Values estimated by a neural network for materials that may not exist:

compound & symmetry & system & method & result \\
\hline
Mg$_2$Ir$_3$Zn$_9$ & Cmcm, no. 63 & - & ML-r²SCAN & 11 component of the elastic stiffness tensor in Voigt notation 188 GPa \\
interface of Ga$_{0.875}$In$_{0.125}$N with Al$_{0.9375}$In$_{0.0625}$N, strained to AlN (0001) & - & - & ML-HSE06 + spin-orbit coupling & estimated bandgap of the second layer 4.88 eV \\
AgY(CO$_3$)$_2$ & C2/c, no. 15 & - & ML-r2SCAN + spin-orbit coupling & conduction-band spin splitting 0.0 meV \\
Hf2Ni6Ge & I-4 & - & ML-r²SCAN & E(lowest non-FM order) − E(FM) 3 meV per magnetic atom \\
Nb5Ru4B & P4/m & - & ML-r²SCAN & transverse elastic wave velocity v$_t$ 3.01 km s⁻¹ \\
Sc4Ir3Al & R-3m & - & ML-r²SCAN & λ at the reflectance dip 441 nm \\
Ag$_4$FeF$_7$ & P-1, no. 2 & - & ML-r2SCAN+U & T$_{ord}$ (mean field) 23.0 K \\
LaGaBi$_2$ & P4/mmm, no. 123 & - & ML-r2SCAN+rVV10 & Young's modulus E 56 GPa \\
GaNi$_2$TaS$_4$ & Ama2, no. 40 & - & ML-r2SCAN+rVV10 and r2SCAN & maximum e$_{33}$ over all directions 0.28 C/m² \\
BaAl$_2$VCu$_3$W$_5$ & R3m, no. 160 & - & ML-r²SCAN & T$_{CW}$ 57 K \\
ScPtRu$_3$ & P2$_1$/m, no. 11 & - & ML-r²SCAN & ε″ (interband, 0.75 eV) 82 \\
Zr$_2$Al$_5$Cu & Pbam, no. 55 & - & ML-r²SCAN & luminous transmittance T$_{lum}$ for a 10 nm thin film 22.0 % \\
TbBi$_2$As$_2$ & I4/mmm, no. 139 & - & ML-r²SCAN & 33 component of the elastic stiffness tensor in Voigt notation 101 GPa \\
ThSi (thorium monosilicide) & P4/mcc, no. 124 & - & ML-r²SCAN & magnetic moment 0.000 μ_B/atom \\
BiScSe$_3$ & R3m, no. 160 & - & ML-r2SCAN + spin-orbit coupling & valence-band spin-splitting constant 0.6213 eV Å \\
SrYRh$_2$ & P4/mmm, no. 123 & - & ML-r²SCAN & transverse elastic wave velocity v$_t$ 2.10 km s⁻¹ \\
POH$_2$F & P2$_1$/c, no. 14 & - & ML-r2SCAN + spin-orbit coupling & valence-band spin-splitting constant 0.0000 eV Å \\
Mg$_2$V$_2$O$_7$ (magnesium pyrovanadate) & C2, no. 5 & - & ML-r2SCAN shifted to the HSE06 gap & theoretical maximum power conversion efficiency of a 0.5 μm thick solar cell from direct absorption 0.0 % \\
F$_2$Pd$_2$Mg & C2/c, no. 15 & - & ML-r²SCAN & optical reflectivity R at 550 nm 40.1 % \\
Pd$_2$AuAl$_2$ & P4/mbm, no. 127 & - & ML-r²SCAN & ε″ (interband, 1 eV) 20.9 \\
TiZn$_8$GePt$_{10}$Au$_4$ & Pm, no. 6 & - & ML-r²SCAN & ε″ (interband, 1.25 eV) 34.6 \\
BaSrGa$_2$P$_2$O$_2$ & P6$_3$mc, no. 186 & - & ML-r²SCAN & transverse contraction ratio 0.262 \\
Ca$_3$Cu$_4$Rh & Pbca, no. 61 & - & ML-r2SCAN+rVV10 & E(lowest non-FM order) − E(FM) 0 meV per magnetic atom \\
Ca$_4$GeN$_4$ & P2$_1$/c, no. 14 & evaluated at temperature T = 300 K & ML-r²SCAN & κ$_L$,c 3.55 W/m·K \\